Machine-learning estimates, not calculations

Ni(001) on a sinoite-structured Si2N2O(110) substrate / ML-estimated r2SCAN+rVV10 (remark: this method failed its lab check) / W_sep: 2.32 J/m²
Pb(001) on a fluorite-structured BaF2(110) substrate / ML-estimated r2SCAN+rVV10 (remark: this method failed a lab check: a work of adhesion's change between two substrates) / W_sep: 0.27 J/m²
cubic Mo3Ge(100) covered by orthorhombic PdGe(101) / ML-estimated r2SCAN+rVV10 / W_sep: 3.48 J/m²
Sb(0001) on Pd2Si(0001) (Fe2P structure) / ML-estimated r2SCAN+rVV10 (remark: this method has passed no lab check, and failed one on pairs that react) / W_sep: 1.26 J/m²